## Zn$_{2}$NdNO$_{6}$ [P2$_{1}$], temperature: 300
ML-DFT-r2SCAN results
average lattice thermal conductivity κ$_{L}$ at 300 K without isotope scattering (Boltzmann transport equation, r2SCAN): 2.2 W/m-K

## β-Al0.25In0.25Ga1.5O3/β-Al1.5Ga0.5O3 on β-Ga2O3(010)
an ML model of a dielectric-dependent hybrid + spin-orbit coupling results
remark: this method failed a lab check
valence band offset E$_{v}$(first layer) − E$_{v}$(second layer): 0.1 eV

## Zr$_{3}$CN$_{2}$ [P$\bar{3}$m1], neutral V$_{\mathrm{N}}$, N-rich
ML-DFT-r2SCAN results
defect formation enthalpy ΔH$_{f}$: 3.5 eV

## Pr6TiCd4Pd17Au3 [Cmmm]
ML-r2SCAN, quasi-harmonic to first order results
direction-averaged linear expansion coefficient α$_{L}$(300 K) computed with the r2SCAN functional: 13 ppm/°C

## HfSiS–single-layer TiS$_{3}$ interface
ML-r2SCAN+rVV10 with HSE06 band edges results
remark: this method failed a lab check
Schottky barrier Φ$_{n}$: 0.3 eV

## Zr [P63/mmc], dilute W solute
ML-DFT-r2SCAN results
solution enthalpy referenced to the pure solute element: 1.4 eV

## KGaN [P213], (110) surface
ML-DFT-r2SCAN results
work function: 2.2 eV

## Ba$_{6}$Pr$_{3}$BiW$_{2}$O$_{18}$ [P$\bar{3}$c1]
ML-r2SCAN, quasi-harmonic to first order results
direction-averaged linear expansion coefficient α$_{L}$(300 K) computed with the r2SCAN functional: 9 ppm/°C

## K$_{2}$AgNaF$_{6}$ [Fm$\bar{3}$m]
ML-DFT-r2SCAN results
electron band mass: 4 m_e

## CsGe$_{3}$P$_{3}$ [Pnma]
ML-DFT-r2SCAN results
r2SCAN high-frequency relative permittivity: 8

## Mg$_{3}$Se$_{2}$S [Cc], V$_{\mathrm{S}}$
ML-r2SCAN+rVV10 with HSE06 band edges results
remark: further charges may be stable
transition level ε(+1/0) measured from the VBM: 2.0 eV

## R-3m Sb(0001) on I4/mmm Hf3Te2(001), fit 2
ML-r2SCAN+rVV10 results
remark: this method failed a lab check
ideal work of separation (W$_{sep}$): 0.3 J/m²